Approximate values from a learned model for known or invented materials (not first-principles results).

We ran ML-DFT-r2SCAN on Hf₂ScAlN (P4/mmm, tetragonal) and found that its Im ε_inter at ħω = 0.75 eV is 16.4.